# Properties predicted by machine learning for known or invented materials

Crystal	Symmetry	System	Functional	Formation energy E_f [eV]
orthorhombic BaBi2O6	Fddd	neutral O-site vacancy (V_O), O-rich growth conditions	ML-r2SCAN meta-GGA	1.4
tetragonal HfZrTe2S2	P422	neutral S-site vacancy (V_S), S-rich growth conditions	ML-r2SCAN+rVV10	3.9
CoNi2Pt6	Fmmm	neutral Ni vacancy, Ni-rich	ML-r2SCAN meta-GGA	1.3
tetragonal CaCu2P2	P4/nmm	neutral Ca-site vacancy (V_Ca), Ca-rich growth conditions	ML-r2SCAN meta-GGA	3.9
Sc6Ga12Ge4Ir7	Fm-3m	neutral Ga vacancy, Ga-rich	ML-r2SCAN meta-GGA	0.7
rhombohedral Ba2MnB6O12	R-3	neutral O-site vacancy (V_O), O-rich growth conditions	ML-r2SCAN meta-GGA	5.9
orthorhombic Hf2Ti16Zn3Cu9O48	Cmcm	neutral Zn-site vacancy (V_Zn), Zn-rich growth conditions	ML-r2SCAN meta-GGA	4.7
tetragonal LuIr4B4	P4_2/n	neutral Lu-site vacancy (V_Lu), Lu-rich growth conditions	ML-r2SCAN meta-GGA	4.3
Cs2Sc2Sb2O7	P21	neutral O vacancy, O-rich	ML-r2SCAN meta-GGA	4.1
rhombohedral ZnSiO3	R-3	neutral O-site vacancy (V_O), O-rich growth conditions	ML-r2SCAN meta-GGA	5.7
Nb5Zn	Cmmm	neutral Zn vacancy, Zn-rich	ML-r2SCAN meta-GGA	2.5
tetragonal PbCuF4	I4/mcm	neutral F-site vacancy (V_F), F-rich growth conditions	ML-r2SCAN meta-GGA	3.8
monoclinic NaVTeO5	P2_1/c	neutral O-site vacancy (v_O), O-rich growth conditions	ML-r2SCAN meta-GGA	3.2
PSbO5	P41212	neutral O vacancy, O-rich	ML-r2SCAN meta-GGA	3.2
La2Mn4VNiO10	Fm-3m	neutral O vacancy, O-rich	ML-r2SCAN+U	4.9
trigonal Ca3Cu2Zn2As4	P-3m1	neutral Zn-site vacancy (V_Zn), Zn-rich growth conditions	ML-r2SCAN meta-GGA	0.3
Cs3AuO	P63/mmc	neutral Cs vacancy, Cs-rich	ML-r2SCAN meta-GGA	1.9
orthorhombic Ca3Al2Ge2	Immm	neutral Ca-site vacancy (V_Ca), Ca-rich growth conditions	ML-r2SCAN meta-GGA	2.2
orthorhombic Ca5Ti2Nb4	Cmce	neutral Nb-site vacancy (V_Nb), Nb-rich growth conditions	ML-r2SCAN meta-GGA	1.4
tetragonal HgIn2Te4	I-4	neutral Te-site vacancy (V_Te), Te-rich growth conditions	ML-r2SCAN+rVV10	1.7
Zn3BeTe4	I-42m	neutral Te vacancy, Te-rich	ML-r2SCAN+rVV10	3.5
tetragonal CaMn2O4	I4_1/amd	neutral O-site vacancy (V_O), O-rich growth conditions	ML-r2SCAN+U	4.1
triclinic Ba3Ni3As4O16	P-1	neutral As-site vacancy (V_As), As-rich growth conditions	ML-r2SCAN+U	8.3
tetragonal ordered CdS0.8Se0.2	I-4	neutral Cd-site vacancy (V_Cd), Cd-rich growth conditions	ML-r2SCAN+rVV10	4.1
tetragonal ordered ZnTe0.5S0.5	P-4m2	neutral Te-site vacancy (V_Te), Te-rich growth conditions	ML-r2SCAN+rVV10	2.9
rhombohedral Ba3Sc4O9	R-3c	neutral O-site vacancy (V_O), O-rich growth conditions	ML-r2SCAN meta-GGA	6.6
tetragonal BaPd4Sn6	I-42m	neutral Ba-site vacancy (V_Ba), Ba-rich growth conditions	ML-r2SCAN meta-GGA	2.8
monoclinic Zr2Ti2C3	C2/m	neutral C-site vacancy (V_C), C-rich growth conditions	ML-r2SCAN meta-GGA	2.6
monoclinic In7Ga8BAs16	C2	neutral As-site vacancy (V_As), As-rich growth conditions	ML-r2SCAN meta-GGA	2.5
rhombohedral Ti25As27Sn26	R3	neutral Ti-site vacancy (V_Ti), Ti-rich growth conditions	ML-r2SCAN meta-GGA	1.1
Rb3TaS4	Pnma	neutral S vacancy, S-rich	ML-r2SCAN+rVV10	4.2
triclinic Cs2La2MgZnTe6	P-1	neutral Cs-site vacancy (V_Cs), Cs-rich growth conditions	ML-r2SCAN meta-GGA	3.6